Machine-learning estimates, not calculations

Co(111) (Fm3̄m)/Hf₂S(0001) (P6₃/mmc); ML-r²SCAN+rVV10; interfacial work of separation: 4.5 J/m2
CoSi₂(111) (Fm3̄m)/YSb(100) (Fm3̄m); ML-r²SCAN+rVV10; interfacial work of separation: 1.43 J/m2